Crystal, Theory, Remark, Electron barrier [eV]
Pnma SnS(100) with a Fm-3m Ni(100) overlayer, ML-r²SCAN+rVV10 with HSE06 band edges, this method failed a lab check, 0.32
Fm-3m Al(110) on Ia-3 Lu2O3(110), ML-r²SCAN+rVV10 with HSE06 band edges, this method failed a lab check, 1.16
P63mc AlN(0001)A with a Fm-3m LaMg3(111) overlayer, ML-r²SCAN+rVV10 with HSE06 band edges, this method failed a lab check, 2.54
Im-3m Nb(100) on P-3m1 Rb2PtC2(10-10), ML-r²SCAN+rVV10 with HSE06 band edges, this method failed a lab check, 0.40
P21/c NdCuS2(001) with a Pm-3m TiRu(100) overlayer, ML-r²SCAN+rVV10 with HSE06 band edges, this method failed a lab check; 4f levels left out, 0.74
P6/mmm NbAu2(11-20) on Pnna BiTaO4(010), ML-r²SCAN+rVV10 with HSE06 band edges, this method failed a lab check, 1.41
P63/mmc Li3P(0001) with a P63/mmc Zr2InN(0001) overlayer, ML-r²SCAN+rVV10 with HSE06 band edges, this method failed a lab check, -0.28
Cmce Bi2TeO6(111) with a P42/mnm IrO2(100) overlayer, ML-r²SCAN+rVV10 with HSE06 band edges, this method failed a lab check, 0.60
C2/m GaTe(20-1) with a Fd-3m Bi2Ir2O7(111) overlayer, ML-r²SCAN+rVV10 with HSE06 band edges, this method failed a lab check, 0.58
Ia-3 Dy2O3(110) with a Pm-3m HfRu(110) overlayer, ML-r²SCAN+rVV10 with HSE06 band edges, this method failed a lab check; 4f levels left out, 1.32
P-4m2 InGaSb2(001) [zincblende (100)] with a Pbcn Mo2C(010) overlayer, ML-r²SCAN+rVV10 with HSE06 band edges, this method failed a lab check, 0.09
Fm-3m GeTe(111) with a Fm-3m Cu(111) overlayer, ML-r²SCAN+rVV10 with HSE06 band edges, this method failed a lab check, 0.22
Pna21 MgGeN2(010) with an I4/mcm CuAl2(110) overlayer, ML-r²SCAN+rVV10 with HSE06 band edges, this method failed a lab check, 1.56
I4/mmm Bi2O2Se(112) with an I41md NbP(101) overlayer, ML-r²SCAN+rVV10 with HSE06 band edges, this method failed a lab check, -0.48
Pbca HfO2(010) with a Cmce Ga(111) overlayer, ML-r²SCAN+rVV10 with HSE06 band edges, this method failed a lab check, 1.41
Fm-3m Pt(110) on R3m InGaZnO4(11-20), ML-r²SCAN+rVV10 with HSE06 band edges, this method failed a lab check, 0.61
Pmn21 AgCu2PS4(110) with a P42/mnm CoGa3(111) overlayer, ML-r²SCAN+rVV10 with HSE06 band edges, this method failed a lab check, 1.47
Cmc21 BaMgF4(010) with a Pm-3m HoRh(110) overlayer, ML-r²SCAN+rVV10 with HSE06 band edges, this method failed a lab check; 4f levels left out, 1.80
Fm-3m TiN(100) on I-42d ZnSnSb2(100), ML-r²SCAN+rVV10 with HSE06 band edges, this method failed a lab check, 0.48
P3121 GeO2(10-11) with a Fm-3m CoSi2(111) overlayer, ML-r²SCAN+rVV10 with HSE06 band edges, this method failed a lab check, 0.94
I4/mmm In(001) on R-3m Ba2NF(10-14), ML-r²SCAN+rVV10 with HSE06 band edges, this method failed a lab check, 0.46
"P-62m CaAgAs(10-10) with a P-3m1 NiTe2(0001) overlayer, lattice match 2", ML-r²SCAN+rVV10 with HSE06 band edges, this method failed a lab check, 0.17
Fm-3m TbN(100) with a Fm-3m Th(100) overlayer, ML-r²SCAN+rVV10 with HSE06 band edges, this method failed a lab check; 4f levels left out, -0.36
"Im-3m Cr(100) on P4/nmm LaOF(001), fit 3", ML-r²SCAN+rVV10 with HSE06 band edges, this method failed a lab check, 2.44
I41/amd Sn(100) on Fm-3m MgO(100), ML-r²SCAN+rVV10 with HSE06 band edges, this method failed a lab check, 4.08
Pnma HfSi(210) on Pm-3m ScF3(110), ML-r²SCAN+rVV10 with HSE06 band edges, this method failed a lab check, 1.90
F-43m ZnS(110) with a C2/m TaAs2(20-1) overlayer, ML-r²SCAN+rVV10 with HSE06 band edges, this method failed a lab check, 1.56
"F-43m BAs(111)B with a P-6m2 MoC(10-10) overlayer, lattice match 2", ML-r²SCAN+rVV10 with HSE06 band edges, this method failed a lab check, 1.18
R-3m NaTmS2(0001) with a P63/mmc Ti3Al(10-10) overlayer, ML-r²SCAN+rVV10 with HSE06 band edges, this method failed a lab check; 4f levels left out, 0.63
P-3m1 Ho2O2Se(01-11) with a Fm-3m Au(111) overlayer, ML-r²SCAN+rVV10 with HSE06 band edges, this method failed a lab check; 4f levels left out, 1.89
Cmcm ScGe2(010) on R3m GeTe(11-20), ML-r²SCAN+rVV10 with HSE06 band edges, this method failed a lab check, 0.48
Fm-3m Li3Sb(111) with a P-6m2 WN(0001) overlayer, ML-r²SCAN+rVV10 with HSE06 band edges, this method failed a lab check, 0.47